Crystal	Space group	Method	Reflectance (λ = 550 nm) [%]
LaY$_3$Mg$_{19}$	I4$_1$/amd, tetragonal	ML-r²SCAN	70.9
Ti$_{12}$Al$_{16}$CuPd$_3$	P4/mmm, tetragonal	ML-r²SCAN	52.6
BaPtCu$_2$	R3m, rhombohedral	ML-r²SCAN	45.8
SrNiZn$_{11}$	C2/m, monoclinic	ML-r²SCAN	66.8
Co$_5$W$_4$	I4/mmm, tetragonal	ML-r²SCAN	58.0
Cu$_4$ZnAl	Amm2, orthorhombic	ML-r²SCAN	65.7
Hf$_6$Ni$_7$Ga$_{16}$	Fm-3m, cubic	ML-r²SCAN	55.1
Ba$_2$PdCu$_3$Ga$_4$	P-4m2, tetragonal	ML-r²SCAN	67.1
HfTa$_2$Al$_6$Ga$_4$Cu$_8$	P-3m1, trigonal	ML-r²SCAN	54.6
Co$_4$Mg$_5$	I4/mmm, tetragonal	ML-r²SCAN	55.2
K$_6$ErTl$_8$AsPd$_9$	Pnma, orthorhombic	ML-r²SCAN	50.7
SrY$_5$Ru$_4$	P4/mmm, tetragonal	ML-r²SCAN	45.1
BaPd$_6$As$_4$	P-6m2, hexagonal	ML-r²SCAN	45.1
Ti$_{11}$Nb$_3$Ga$_3$C$_2$N$_5$	P3m1, trigonal	ML-r²SCAN	54.5
BaPtZn	Pnma	ML-r²SCAN	46.8
Al7ZnPd2Rh6	Amm2	ML-r²SCAN	49.0